Machine-learning estimates, not calculations

## film of Pm-3m TbHg (111) on P-31c Ti3O (10-10)
surrogate r²SCAN+rVV10 results
work of separation W_sep: 3.05 J/m2